Surrogate-model predictions

According to estimated HSE, the N-La pair (N$_\text{i}$–La$_\text{Hf}$) in ferroelectric orthorhombic HfO$_2$ has a pairing energy for La$_\text{Hf}^{-}$ + N$_\text{i}^{2+}$ ⇌ (La$_\text{Hf}$-N$_\text{i}$)$^{+}$ (positive if bound) of 0.67 eV. According to ML-HSE, the Cl-vacancy pair (Cl$_\text{i}$–V$_\text{Al}$) in AlN has a pairing energy for neutral defects (positive if bound) of 4.96 eV. At the surrogate HSE level, the Na-Be pair (Na$_\text{i}$–Be$_\text{Si}$) in α-quartz SiO$_2$ shows a pairing energy for Be$_\text{Si}^{0}$ + Na$_\text{i}^{+}$ ⇌ (Be$_\text{Si}$-Na$_\text{i}$)$^{+}$ (positive if bound) of 0.67 eV. According to ML-HSE, the Y-P pair (Y$_\text{Mo}$–P$_\text{S}$) in molybdenite (MoS$_2$) [P6$_3$/mmc, No. 194] has a pairing energy for P$_\text{S}^{-}$ + Y$_\text{Mo}^{-}$ ⇌ (P$_\text{S}$-Y$_\text{Mo}$)$^{2-}$ (positive if bound) of -0.48 eV.